Output of a DFT surrogate for known or invented materials (not simulated directly).

Within ML-r2SCAN meta-GGA, Sm(TeO4)(OH) in P2_1/c, monoclinic is found to have a constant-volume specific heat capacity at 298 K of 0.397 J g⁻¹ K⁻¹.

Within ML-r2SCAN meta-GGA, Al5P3S3 in Pmm2 is found to have a constant-volume specific heat capacity at 298 K of 0.682 J g⁻¹ K⁻¹.